In place of calculations or measurements, all entries below give a machine-learned model's estimate of what the named method would yield. Some random noise has been added.

Within the ML-predicted HSE06 approximation, the overall binding energy for a single Sn2V defect in Si (remark: all defects neutral) takes the value 1.9 eV.
[ML-predicted HSE06] The binding energy for neutral defects (positive if bound) for Sr_{Si}–Ru_{Si} in diamond cubic elemental silicon is about 2.2 eV.
The ML-predicted HSE06 data give the incremental binding energy (separate cluster and interstitial minus the combined complex, all neutral) for tungsten at an interstitial site added to the vacancy-centred As2V cluster in silicon-I as about 2.33 eV.
[ML-predicted HSE06] The binding energy (positive = bound) for neutral pair from neutral constituents for the niobium-zinc pair (Nb(Ge)–Zn(Ge)) in Ge is 0.6 eV.
In the ML-predicted HSE06 description of vanadium on Ge's site next to interstitial Ag in zinc-blende SiGe (F-43m, an ordered alloy), the E_b for neutral pair from neutral constituents (positive if bound) is about 1.97 eV.
We report the ML-predicted HSE06 binding energy (positive if they attract) (between neutral defects) for Nᵢ-Sr_Ge in Ge as 1.9 eV.
For Co on a lattice site next to a vanadium interstitial in diamond-cubic germanium (Fd-3m), the ML-predicted HSE06 E_bind (neutral defects, positive means attraction) is 2.48 eV.
Based on ML-predicted HSE06, the binding energy Eb (neutral defects, positive = bound) for a defect pair of Ge-site Sn and Si-site Sc in zinc blende SiGe (F-43m, compositionally ordered alloy) is estimated at 0.4 eV.
For the SbAsV complex in Si (remark: all defects neutral), we find the ML-predicted HSE06 total vacancy-dopant binding energy to be 3.1 eV.
The ML-predicted HSE06 prediction for the binding energy (neutral pair from neutral constituents, energy cost of separating the pair) of the Mn-Te pair (Mn_Ge–Te_Ge) in germanium (Ge) is 2.5 eV.
For a cluster of two N and two As substituted next to a vacancy in diamond-cubic Ge (Fd-3m) (remark: all defects neutral), ML-predicted HSE06 gives the cumulative binding energy as 6.6 eV.
Note that the ML-predicted HSE06 binding energy (positive if they attract) (between neutral defects) for interstitial Cr next to interstitial F in diamond cubic Si (Fd-3m) is 0.8 eV.
The ML-predicted HSE06 result for the total neutral-cluster binding energy of the dopant-decorated vacancy In2BiV in Ge is 3.69 eV.
For a system consisting of the silver-selenium pair (Ag(Ge)–Se(Si)) in zincblende Si0.5Ge0.5 (an ordered alloy), the ML-predicted HSE06 pair binding energy (> 0 is attractive) for neutral defects is 2.06 eV.
